Compound; Space group; Theory; Heat of formation [eV per atom]
Hf4GeSi3; P21/m; ML-r²SCAN; -0.82